Estimates, from a fitted model

For each compound: ML-estimated energy gap [electron volts]; ML-estimated formation enthalpy [eV per atom]; ML-estimated volume per atom V₀ [Å³ per atom]; ML-estimated bulk modulus [GPa]
BaMo2Pb2O8 is 3.4 -2.1 16.41 41.9
KHoSiS4 is 3.6 -1.6 24.5 29.1
LiDySe2O8 is 4.8 -1.8 12.71 79
Hg3Se2HBr is 1.9 -0.21 25.2 23.9
Ca2Sr0.95Ba0.05B2O6 is 6.5 -3.2 12.51 88
Mn4SiC4N4O8 is 4.3 -1.4 12.70 73
Yb3MnAl0.92Rh0.08S7 is 1.8 -1.8 20.8 67
Bi0.96Sb0.04SeI is 1.3 -0.35 32.3 22.3